Recall: the ML-estimated enthalpy of formation of Tl8GeSe6 is -0.38 eV per atom.
Recall: the ML-estimated enthalpy of formation of NaBrO4 is -0.42 eV per atom.
Recall: the ML-estimated enthalpy of formation of Ti<sub>3</sub>Cu<sub>2</sub>I<sub>4</sub>O<sub>18</sub> is -1.42 eV per atom.